A fitted model's guesses for real and hypothetical materials.

ML-DFT-r2SCAN run on Ga9In3Sc5Hf4 (P63/mcm, No. 193) finished: Drude plasma energy ħΩ_p = 2.22 eV
ML-DFT-r2SCAN run on Nb2Zn15Ga9Ag4 (Cmmm) finished: Drude plasma energy ħΩ_p = 3.79 eV
ML-DFT-r2SCAN run on Al11NiV4 (P4mm, No. 99) finished: Drude plasma energy ħΩ_p = 1.88 eV
ML-DFT-r2SCAN run on Sn3ZnRb (Cmcm, No. 63) finished: unscreened plasma frequency ωp from the r²SCAN functional = 5.14 eV
ML-DFT-r2SCAN run on MgTa2Si6 (P42/mcm) finished: Drude plasma energy ħΩ_p = 3.89 eV
ML-DFT-r2SCAN run on ZrCu2Si5Sn4Ir8 (Cmmm, No. 65) finished: Drude plasma energy ħΩ_p = 3.68 eV
ML-DFT-r2SCAN run on Zn3Pd7 (C2/m) finished: Drude plasma energy ħΩ_p = 4.39 eV
ML-DFT-r2SCAN run on PtZn4 (I4/m) finished: Drude plasma energy ħΩ_p = 6.74 eV